Crystal	Space group	Method	Estimated onset above band gap [eV]
Ga3CuO6	Cmc21	ML-r2SCAN shifted to the HSE06 gap	0.098
ordered Mg<sub>0.75</sub>Hg<sub>0.25</sub>Te<sub>2</sub>	P4/nmm	ML-r2SCAN shifted to the HSE06 gap with spin–orbit coupling	0.361
Tl<sub>2</sub>NpI<sub>2</sub>Cl<sub>4</sub>	C2/m	ML-r2SCAN+U shifted to the HSE06 gap	0.197
Cs3AlTe3	P21/c	ML-r2SCAN shifted to the HSE06 gap	0.168
ZnSc<sub>2</sub>Se<sub>4</sub>	I-42m	ML-r2SCAN+rVV10 shifted to the HSE06 gap	0.370
Ta<sub>2</sub>WScO<sub>6</sub>	Pc	ML-r2SCAN+U shifted to the HSE06 gap	0.176
LuTeBr	Pmmn	ML-r2SCAN shifted to the HSE06 gap with spin–orbit coupling	0.967
RbLuGeTe3	P21/m	ML-r2SCAN+rVV10 shifted to the HSE06 gap	0.118
K<sub>3</sub>GaS<sub>3</sub>	C2/m	ML-r2SCAN+rVV10 shifted to the HSE06 gap	0.180
SrZrTeO<sub>6</sub>	P-31c	ML-r2SCAN+U shifted to the HSE06 gap	0.474
Ca<sub>23</sub>PbW<sub>7</sub>PoO<sub>48</sub>	P-1	ML-r2SCAN shifted to the HSE06 gap	0.269
SrIrTeO<sub>6</sub>	P312	ML-r2SCAN shifted to the HSE06 gap	0.075